Calculated results with some random noise added

Formula	Symmetry	Case	Functional	Remark	Result
SnO2	P42/mnm	Ar atom at an interstitial site carrying total charge 0, rutile	approximate r2SCAN	-	energy barrier for diffusion (excluding formation) (along [0 0 1]) 0.15 eV
bixbyite Y2O3	-	C on O moving with a neighbouring V_O, q = 0	approximate r2SCAN	-	migration barrier (in all three dimensions) 2.37 eV
SiC	-	-1 state of interstitially diffusing Au, 4H	approximate r2SCAN	-	activation energy for migration (within the (0 0 1) plane) 1.81 eV
ZnSe	F-43m	+2 state of Zr in interstitial configuration, zinc-blende, unpaired electrons: 2	approximate HSE06	The search reached its limit of time before it had tried every likely hop, so a lower path is likelier than usual; If the spin changes on the way, to 0 unpaired electrons, the barrier in r2SCAN could be as low as 0.74 eV; If the spin changes on the way, to 0 unpaired electrons, the barrier in HSE06 could be as low as 0.90 eV	energy barrier for diffusion (excluding formation) (in all three dimensions) 1.46 eV
α-quartz SiO2	-	Ar(i), q = 0	approximate r2SCAN	-	diffusion barrier (along [0 0 1]) 0.17 eV
TiSi2	-	interstitial O atoms, C54	approximate r2SCAN	-	hopping barrier for long-range diffusion (along [1 0 0]) 0.68 eV
YF3	Pnma	interstitial Al atom carrying total charge +3, orthorhombic	approximate r2SCAN	-	migration barrier (along [0 1 0]) 2.35 eV
ZnO	P63mc	Sn_i in the +4 charge state, wurtzite	approximate HSE06	r2SCAN's barrier changed by +0.32 eV from the smaller supercell to the larger, so it may not be converged in the cell's size; In r2SCAN another form that isn't compact lies up to 0.3 eV below the one that the barrier counts from	kinetic barrier to long-range diffusion (within the (0 0 1) plane) 1.54 eV
ZrO2	P21/c	Al substituting Zr and migrating via a Zr vacancy with charge -5, monoclinic	approximate r2SCAN	The guest and the vacancy have formal charges of one sign, so they may repel, and be kept together only by the definition	diffusion barrier (along [0 0 1]) 1.76 eV
rock-salt TiN	-	B in interstitial configuration	approximate r2SCAN	-	rate-limiting migration barrier (in all three dimensions) 0.93 eV
ZrSiO4	I41/amd	P migration by the interstitial mechanism, zircon-type, charge -1	approximate HSE06	-	kinetic barrier to long-range diffusion (along [0 0 1]) 1.04 eV
GeO2	P42/mnm	migration of interstitial Si, rutile, charge +4	approximate r2SCAN	-	hopping barrier for long-range diffusion (along [0 0 1]) 0.81 eV